Estimates for ideal, clean interfaces

| formula | functional | remark | result |
|---|---|---|---|
| Cu2HgGeS4 (001)/Cu3NbSe4 (100) stack | estimated r2SCAN+rVV10 | - | separation work 0.73 J/m^2 |
| In (101)/Pd2Ge (11-21) stack | estimated r2SCAN+rVV10 | - | separation work 1.78 J/m^2 |
| V5Si3 (100)/YSi (111) stack | estimated r2SCAN+rVV10 | - | separation work 3.09 J/m^2 |
| TiAl (110)/Ta2C (0001) stack | estimated r2SCAN+rVV10 | - | separation work 4.36 J/m^2 |
| WO2 (111)–Ag (111) interface | estimated r2SCAN+rVV10 | this method has passed no lab check, and failed one on pairs that react | ideal work of separation (W_sep) 1.21 J/m^2 |
| P213 RuGe(100) on R-3c AlF3(01-12) | estimated r2SCAN+rVV10 | - | separation work 0.61 J/m^2 |
| ScAl3 (100)/TbN (100) stack | estimated r2SCAN+rVV10 | this method failed a lab check: work of separation | separation work 1.64 J/m^2 |
| NaNO3 (10-11)/cubic C (110) stack | estimated r2SCAN+rVV10 | - | separation work 0.36 J/m^2 |
| Pm-3m YbHg(110) on P21212 Pd7Se4(010) | estimated r2SCAN+rVV10 | - | separation work 2.9 J/m^2 |
| Pd (110)/BaMg2As2 (0001) stack | estimated r2SCAN+rVV10 | this method failed a lab check: work of separation | separation work 2.8 J/m^2 |
| LaSb (100)/PtSe2 (0001) stack | estimated r2SCAN+rVV10 | - | separation work 0.68 J/m^2 |
| Nb (110)/Ba3TiS5 (001) stack | estimated r2SCAN+rVV10 | this method failed a lab check: work of separation | separation work 1.3 J/m^2 |
| Pt2Si3 (0001)/V3Sb (111) stack | estimated r2SCAN+rVV10 | - | separation work 4.07 J/m^2 |
| P-3m1 TiTe2(0001) on I4/mcm Pt3Ge(112) | estimated r2SCAN+rVV10 | - | separation work 1.18 J/m^2 |
| Fd-3m LaRh2(111) on Im-3m Ta(110) | estimated r2SCAN+rVV10 | - | separation work 3.33 J/m^2 |
| Mo5Si3 (110)/Mo5Ge3 (110) stack | estimated r2SCAN+rVV10 | - | separation work 5.4 J/m^2 |
| Mg (0001)/CoGe2 (110) stack | estimated r2SCAN+rVV10 | - | separation work 1.92 J/m^2 |
| Ta(110) on Ca-ended CaZrO3(010) (orthorhombic perovskite structure) | estimated r2SCAN+rVV10 | this method failed a lab check: a work of adhesion's change between two substrates | ideal work of separation (W_sep) 1.68 J/m^2 |
| SrF2 (111)–Sr (111) interface | estimated r2SCAN+rVV10 | this method failed a lab check: a work of adhesion's change between two substrates | ideal work of separation (W_sep) 0.49 J/m^2 |
| YAlO3 (001)–Rh (001) interface | estimated r2SCAN+rVV10 | this method failed a lab check: a work of adhesion's change between two substrates | ideal work of separation (W_sep) 1.81 J/m^2 |
| Nb4N5 (001)/Pt2Ge3 (201) stack | estimated r2SCAN+rVV10 | - | separation work 1.5 J/m^2 |
| MnAl (001)/SnF3 (100) stack | estimated r2SCAN+rVV10 | this method failed a lab check: work of separation | separation work 1.41 J/m^2 |
| Fd-3m ZrW2(100) on Pm-3m LiTl(100) | estimated r2SCAN+rVV10 | - | separation work 2.73 J/m^2 |
| PdSi (011)–CuAu (101) interface | estimated r2SCAN+rVV10 | this method has passed no lab check, and failed one on pairs that react | ideal work of separation (W_sep) 2.42 J/m^2 |
| Fe (100)/TlBiS2 (01-12) stack | estimated r2SCAN+rVV10 | this method failed a lab check: work of separation | separation work 2.1 J/m^2 |
| PdGe (101)/Ti2O3 (0001) stack | estimated r2SCAN+rVV10 | - | separation work 2.04 J/m^2 |
| Cmcm InI(010) on F-43m GaN(110) | estimated r2SCAN+rVV10 | - | separation work 0.82 J/m^2 |
| Fm-3m Rh(100) on Cmce LaOS(201) | estimated r2SCAN+rVV10 | this method failed a lab check: work of separation | separation work 2.01 J/m^2 |
| TeO2 (100)/LuNbO4 (110) stack | estimated r2SCAN+rVV10 | - | separation work 0.76 J/m^2 |
| BaAg5 (10-10)/CuAu (101) stack | estimated r2SCAN+rVV10 | - | separation work 2.03 J/m^2 |
| cubic TaN (100)/FeAl3Si2 (001) stack | estimated r2SCAN+rVV10 | - | separation work 2.71 J/m^2 |
| hexagonal MoS2 (0001)/TlInTe2 (110) stack | estimated r2SCAN+rVV10 | - | separation work 0.26 J/m^2 |